Machine-learning estimates, not calculations

formula	space group	case	method	remark	result
4H-SiC	P63mc	complex of a Si_C substitution and a vacant Si site	ML-predicted HSE06	shallow levels aren't counted	(+3/+2) level measured from the valence band maximum 0.02 eV
HfO2	Pca21	nearest-neighbor pair of an extra, interstitial Be atom and substitutional P on the Hf sublattice	estimated HSE06	shallow levels aren't counted	E(-1/-3) − E_VBM 5.11 eV
monoclinic ZrO2	P21/c	O on Zr's site next to Sr on Zr's site	ML-estimated HSE06	shallow levels aren't counted	-4/-5 level relative to the VBM 4.66 eV
alpha-quartz SiO2	P3221	Al on Si's site next to K on Si's site	ML-predicted HSE06	shallow levels aren't counted	ε(-1/-2) above the valence band maximum 2.76 eV
theta-Al2O3	C2/m	Ge_Al-Si_Al pair	surrogate HSE06	shallow levels aren't counted	ε(+2/0) above the valence band maximum 4.57 eV